Estimated by a model fitted to DFT

Q: What does ML-predicted HSE06 give for In in place of one Hf atom paired with N replacing an O atom in hafnon, HfSiO4 (remark: shallow levels aren't counted)?
A: The +4/+3 charge-state transition energy above the VBM is 1.17 eV.